Estimates, from a fitted model

Columns: ML-estimated thermal conductivity λ [W/(m K)]; ML-estimated maximum zone-centre phonon frequency [cm-1]; ML-estimated enthalpy of formation [eV/at.]
NiAs3 is 16.2 292 -0.19
BaFCl0.09Br0.91 is 1.33 278 -3.48
MgZrSe3 is 1.72 278 -1.50
TlLaO2 is 1.80 415 -2.51
BaSnP2 is 2.68 342 -0.70
Tb5(SnSb)2 is 6.3 183 -1.04
CsFe2Se2.7S0.3 is 1.37 355 -0.77
Mn0.97Al0.019Ga0.001V0.005CO3 (space group R-3c) is 4.44 1445 -1.85
TaReO4 is 6.3 775 -2.33
Nb2PdS6 (space group C2/m) is 12.6 442 -0.89
Cs2Cd3Se4 is 0.65 208 -1.00
Dy2SiW4O13 is 3.17 958 -2.70
AgBiO2 is 1.75 576 -0.85
ordered GaAs0.875P0.125 is 12.5 345 -0.43
TbMgGeB3O9 is 4.72 1264 -2.90
ZrMoS4 (space group I41/a) is 5.9 421 -1.22